Estimated by a model fitted to DFT

{"formula": "CuAlTe2(001) [I-42d]/CdS(110) [F-43m] interface", "xc": "ML-estimated r2SCAN+rVV10", "work of separation [J/m²]": 0.46}
{"formula": "Ag(110) [Fm-3m]/Al(100) [Fm-3m] interface", "xc": "ML-estimated r2SCAN+rVV10", "work of separation [J/m²]": 2.09}
{"formula": "TiAl(110) [P4/mmm]/SrNbO3(010) [Pnma] interface", "xc": "ML-estimated r2SCAN+rVV10", "work of separation [J/m²]": 2.77}
{"formula": "FeAl3Si2(001) [Pbcn]/TiAlN2(110) [P4/mmm] [rock salt (100)] interface", "xc": "ML-estimated r2SCAN+rVV10", "work of separation [J/m²]": 2.29}